Approximate values from a learned model for real and hypothetical materials (not simulated directly)

With ML-r²SCAN shifted to the HSE06 gap, we obtain for Hf3O3N2 [P1, triclinic] a maximum theoretical PV efficiency for a 0.5-micrometer-thick absorber (direct absorption only) of 0.0 %.
Calculations on Ca3MoN4 [Pbca, orthorhombic] with ML-r²SCAN shifted to the HSE06 gap yield a maximum theoretical PV efficiency for a 0.5-micrometer-thick absorber (direct absorption only) of 1.2 %.
Calculations on PdGe2S4 [P21/c, monoclinic] with ML-r²SCAN+rVV10 shifted to the HSE06 gap yield a maximum theoretical PV efficiency for a 0.5-micrometer-thick absorber (direct absorption only) of 12.5 %.
With ML-r²SCAN+U shifted to the HSE06 gap, we obtain for AuCrO2 [R-3m] a maximum theoretical PV efficiency for a 0.5-micrometer-thick absorber (direct absorption only) of 5.9 %.
Calculations on Tl2LaScS4 [P2/m, monoclinic] with ML-r²SCAN+rVV10 shifted to the HSE06 gap yield a maximum theoretical PV efficiency for a 0.5-micrometer-thick absorber (direct absorption only) of 4.8 %.
Calculations on Ge4Nb2O9 [P1, triclinic] with ML-r²SCAN shifted to the HSE06 gap yield a maximum theoretical PV efficiency for a 0.5-micrometer-thick absorber (direct absorption only) of 7.9 %.
With ML-r²SCAN shifted to the HSE06 gap + spin-orbit coupling, we obtain for AcTlI2Br2F2 [P213, cubic] a maximum theoretical PV efficiency for a 0.5-micrometer-thick absorber (direct absorption only) of 24.5 %.
Calculations on Ag4ZrTe4 [I-42m, tetragonal] with ML-r²SCAN+rVV10 shifted to the HSE06 gap yield a maximum theoretical PV efficiency for a 0.5-micrometer-thick absorber (direct absorption only) of 11.7 %.
Calculations on KBeScO3 [Cmcm, orthorhombic] with ML-r²SCAN+rVV10 shifted to the HSE06 gap yield a maximum theoretical PV efficiency for a 0.5-micrometer-thick absorber (direct absorption only) of 0.0 %.
Calculations on Te3H19C14I2Br [P-1, triclinic] with ML-r²SCAN+rVV10 shifted to the HSE06 gap yield a maximum theoretical PV efficiency for a 0.5-micrometer-thick absorber (direct absorption only) of 10.8 %.
With ML-r²SCAN shifted to the HSE06 gap, we obtain for K2HfO3(SeO3) [Pnma, orthorhombic] a maximum theoretical PV efficiency for a 0.5-micrometer-thick absorber (direct absorption only) of 0.0 %.
Calculations on Cs7AgMo4S16 [Cm, monoclinic] with ML-r²SCAN+rVV10 shifted to the HSE06 gap yield a maximum theoretical PV efficiency for a 0.5-micrometer-thick absorber (direct absorption only) of 15.4 %.
Calculations on ZnGaO2Br [P21/m, monoclinic] with ML-r²SCAN shifted to the HSE06 gap + spin-orbit coupling yield a maximum theoretical PV efficiency for a 0.5-micrometer-thick absorber (direct absorption only) of 0.3 %.
Calculations on C19H13FO2 [P21, monoclinic] with ML-r²SCAN+rVV10 shifted to the HSE06 gap yield a maximum theoretical PV efficiency for a 0.5-micrometer-thick absorber (direct absorption only) of 1.4 %.
With ML-r²SCAN shifted to the HSE06 gap, we obtain for K7BaSn2H13 [P1] a maximum theoretical PV efficiency for a 0.5-micrometer-thick absorber (direct absorption only) of 3.3 %.
With ML-r²SCAN+rVV10 shifted to the HSE06 gap, we obtain for GaSeCl7 [Cmme, orthorhombic] a maximum theoretical PV efficiency for a 0.5-micrometer-thick absorber (direct absorption only) of 0.3 %.
With ML-r²SCAN shifted to the HSE06 gap, we obtain for Li2AuNpO6 [C2/m, monoclinic] a maximum theoretical PV efficiency for a 0.5-micrometer-thick absorber (direct absorption only) of 11.8 %.
Calculations on Na2LiNpBr6 [R3, rhombohedral] with ML-r²SCAN+rVV10 shifted to the HSE06 gap yield a maximum theoretical PV efficiency for a 0.5-micrometer-thick absorber (direct absorption only) of 0.0 %.
With ML-r²SCAN+rVV10 shifted to the HSE06 gap, we obtain for BeSe [Pm-3n, cubic] a maximum theoretical PV efficiency for a 0.5-micrometer-thick absorber (direct absorption only) of 0.0 %.
Calculations on Ba(SGeN)2 [C2/m, monoclinic] with ML-r²SCAN+rVV10 shifted to the HSE06 gap yield a maximum theoretical PV efficiency for a 0.5-micrometer-thick absorber (direct absorption only) of 0.5 %.
Calculations on Li3PuNp2Se6 [C2/m, monoclinic] with ML-r²SCAN shifted to the HSE06 gap yield a maximum theoretical PV efficiency for a 0.5-micrometer-thick absorber (direct absorption only) of 26.7 %.
With ML-r²SCAN shifted to the HSE06 gap, we obtain for Tb2CuNiW4O16 [I-4, tetragonal] a maximum theoretical PV efficiency for a 0.5-micrometer-thick absorber (direct absorption only) of 16.9 %.
Calculations on BaTa(NF4)F6 [P2/c, monoclinic] with ML-r²SCAN shifted to the HSE06 gap yield a maximum theoretical PV efficiency for a 0.5-micrometer-thick absorber (direct absorption only) of 0.0 %.
With ML-r²SCAN+rVV10 shifted to the HSE06 gap, we obtain for RbLiInTcGeI9 [P21/c, monoclinic] a maximum theoretical PV efficiency for a 0.5-micrometer-thick absorber (direct absorption only) of 25.5 %.